Rough figures, taken from calculations and perturbed at random

[approximate HSE06 hybrid DFT] A-lanthana, Vac_La-F_O associate (remark: F_O–v_La can rearrange into a lower defect): ε(2-/3-) − E_v = 5.91 eV
[approximate HSE06 hybrid DFT] monoclinic hafnia, Sn_Hf-S_O associate (remark: S_O–Sn_Hf(+8) has rearranged away from the named sites; the host may rearrange around S_O–Sn_Hf(+8); S_O–Sn_Hf(+8) may not be converged; the host may rearrange around S_O–Sn_Hf(+6); S_O–Sn_Hf(+6) may not be converged; a level of S_O–Sn_Hf may be missing): ε(8+/6+) − E_v = 0.33 eV